Estimated by a model fitted to DFT

compound & functional & work of separation [J/m²] \\
\hline
Ba₂SnO₄(001) [I4/mmm]/PbClF(001) [P4/nmm] stack & surrogate r²SCAN+rVV10 & 0.4 \\